Surrogate-model predictions

1. copper(001) on orthorhombic perovskite-structured strontium hafnate (001): ML-estimated r2SCAN+rVV10 (remark: this method failed a lab check: a work of adhesion's change between two substrates) work of separation 1.25 J/m²
2. orthorhombic Ti₃B₄(001) grown on orthorhombic Rb₂PtS₂(001): ML-estimated r2SCAN+rVV10 (remark: this method failed a lab check: work of separation) work of separation 0.28 J/m²
3. monoclinic strontium dialuminate (100) grown on monoclinic alumina(100): ML-estimated r2SCAN+rVV10 work of separation 0.79 J/m²
4. cubic titanium nickel tin (110) grown on tetragonal strontium tungstate (001): ML-estimated r2SCAN+rVV10 work of separation 0.86 J/m²